# Learned estimates of DFT results for known or invented materials (not simulated directly)

[ML-r²SCAN] Si29Sb35Se36 glass (remark: a learned potential made the glass): static dielectric constant ε_0 = 15.9
[ML-r²SCAN] 49.3Ta2O5·25.4SrO·19.4WO3·6GeO2 glass (remark: a learned potential made the glass): static dielectric constant ε_0 = 15.7
[ML-r²SCAN] melt-quenched amorphous Sc0.69Ba0.14La0.09Al0.08O1.23N0.14 (remark: a learned potential made the glass): static dielectric constant ε_0 = 19.3
[ML-r²SCAN] amorphous Al51Y22Si17Bi10 oxide (remark: a learned potential made the glass): static dielectric constant ε_0 = 11.1
[ML-r²SCAN] 66Al2O3·24Ta2O5·10Nb2O5 glass (remark: a learned potential made the glass): static dielectric constant ε_0 = 12.0
[ML-r²SCAN] 98.5ZrO2·1.5Y2O3 glass (remark: a learned potential made the glass): static dielectric constant ε_0 = 24.1
[ML-r²SCAN] 39Sc2O3·30.5Ta2O5·30.5HfO2 glass (remark: a learned potential made the glass): static dielectric constant ε_0 = 20.1
[ML-r²SCAN] Si0.8Al0.2O1.031N0.58 glass (remark: a learned potential made the glass): static dielectric constant ε_0 = 6.27
[ML-r²SCAN] Si0.79Ta0.21O1.403N0.468 glass (remark: a learned potential made the glass): static dielectric constant ε_0 = 7.00
[ML-r²SCAN] Al0.53Zr0.47O1.283N0.301 glass (remark: a learned potential made the glass): static dielectric constant ε_0 = 16.9
[ML-r²SCAN] amorphous Zn89Se11 oxide (remark: a learned potential made the glass): static dielectric constant ε_0 = 12.2
[ML-r²SCAN] Si0.97La0.03O0.299N1.124 glass (remark: a learned potential made the glass): static dielectric constant ε_0 = 8.4
[ML-r²SCAN] 81.7TiO2·18.3Y2O3 glass (remark: a learned potential made the glass): static dielectric constant ε_0 = 26.6
[ML-r²SCAN] amorphous Ge47Si40Ta8Bi5 oxide (remark: a learned potential made the glass): static dielectric constant ε_0 = 5.78
[ML-r²SCAN] amorphous Al80Ti17Zr3 oxide (remark: a learned potential made the glass): static dielectric constant ε_0 = 11.5
[ML-r²SCAN] Ta0.63Si0.37O1.063N0.835 glass (remark: a learned potential made the glass): static dielectric constant ε_0 = 16.1
[ML-r²SCAN] 56.1TiO2·25.9Al2O3·18La2O3 glass (remark: a learned potential made the glass): static dielectric constant ε_0 = 18.9
[ML-r²SCAN] amorphous In oxynitride with 45% N (remark: a learned potential made the glass): static dielectric constant ε_0 = 19.4
[ML-r²SCAN] Zr0.66Ba0.34O1.356N0.203 glass (remark: a learned potential made the glass): static dielectric constant ε_0 = 19.5
[ML-r²SCAN] Si0.89B0.08Al0.03O0.778N0.778 glass (remark: a learned potential made the glass): static dielectric constant ε_0 = 6.04
[ML-r²SCAN] 29In2O3·23.7P2O5·47.3SiO2 glass (remark: a learned potential made the glass): static dielectric constant ε_0 = 7.5
[ML-r²SCAN] 51.4MgO·36.9SnO2·11.7P2O5 glass (remark: a learned potential made the glass): static dielectric constant ε_0 = 10.4
[ML-r²SCAN] Hf0.96Al0.04O1.807N0.115 glass (remark: a learned potential made the glass): static dielectric constant ε_0 = 19.6
[ML-r²SCAN] amorphous Ti46Nb40Hf14 oxide (remark: a learned potential made the glass): static dielectric constant ε_0 = 25.8